Rough figures, taken from calculations and perturbed at random

- Si, Pt on a lattice site neighboring a Si vacancy: approximate HSE06 binding energy E_b (Pt_Si^{-1} + V_Si^{-1} → (Pt_Si-V_Si)^{-2}, positive means attraction) 4.22 eV
- ordered Hf0.5Zr0.5O2 (No. 7), La-for-Hf substitution neighboring a W-for-Hf substitution, ordered alloy phase: approximate HSE06 donor level (+1/0) above E_v 3.24 eV
- CuAu-I ordered In0.5Ga0.5As (No. 115), Te-for-As substitution neighboring an In vacancy, ordered alloy phase: approximate HSE06 (remark: v_In can rearrange into a lower defect) binding energy E_b (Te_As^{+1} + V_In^{-2} → (Te_As-V_In)^{-1}, positive means attraction) 1.44 eV
- bulk 2H-WS2, Hf diffusing interstitially, net charge 0: approximate HSE06 (remark: In r2SCAN a form with the displaced host atom further from the guest, or the host further rearranged, lies up to 0.2 eV below the lowest compact form; If the spin changes on the way, to 2 unpaired electrons, the barrier in r2SCAN could be as low as 0.64 eV; If the spin changes on the way, to 2 unpaired electrons, the barrier in HSE06 could be as low as 0.69 eV) migration energy in the (0 0 1) plane 0.78 eV